Q: What does ML-r2SCAN give for Sc3Zr2ThN6 (C2/m)?
A: The plasma frequency is 5.23 eV.